Compound & Space group & Theory & Largest piezoelectric shear constant d [pC/N] \\
\hline
Cr6Sb2AsP3O21 & Cm, #8 & ML-r2SCAN+U and HSE06 & 9.9 \\
La3AlVSe7 & P6_3, #173 & ML-r2SCAN and HSE06 & 51 \\
YSnNbO6 & P4_2nm, #102 & ML-r²SCAN & 5.6 \\
RhFS & Pca2_1, #29 & ML-r²SCAN & 8.0 \\
NiGaSbO4 & P4_122, #91 & ML-r2SCAN+U and HSE06 & 1.75 \\
MgBeInBiAs6 & R3, #146 & ML-r²SCAN & 7.6 \\
NiCr2ZrO6 & R3 & ML-r2SCAN+U and HSE06 & 6.3 \\
Be2ZnS3 & Cc & ML-r²SCAN & 1.15 \\